GaN with an a-InLaO3 overlayer; ML-r2SCAN with hybrid band edges (remark: a learned potential made the glass; this method failed a lab check); conduction-band offset ΔE_c (InLaO3 relative to GaN): -0.19 eV